# Surrogate-model predictions (not calculations)

Calculations on Sr2Mg2GeSi [P4mm] with ML-r2SCAN meta-GGA yield a clamped-ion polarisability of 29 Å³ per formula unit.

With ML-HSE06 hybrid DFT, we obtain for GdBiO3 [Pnma] a clamped-ion polarisability of 10 Å³ per formula unit.